Surrogate-model predictions

Task: estimate the surrogate DFT-r2SCAN result for migration of the vanadium interstitial in zincblende ZnS (2+ charge state).
Answer: migration barrier 1.26 eV

Task: estimate the ML-predicted HSE06 result for the first-neighbour pair formed by Hf occupying one Ga site and C at an interstitial site in wurtzite GaN (P63mc) (remark: shallow levels aren't counted).
Answer: ε(0/-1) referenced to the valence band edge 3.19 eV

Task: estimate the surrogate HSE06 result for Mo in place of one Ga atom paired with a Ni interstitial in monoclinic Ga2O3.
Answer: neutral complex dissociation energy 0.36 eV

Task: estimate the ML-predicted HSE06 result for Sc on B's site next to Si on N's site in zinc-blende BN.
Answer: stabilization energy of the pair in Sc_B(0) + Si_N(-1) → Sc_B–Si_N(-1) -0.41 eV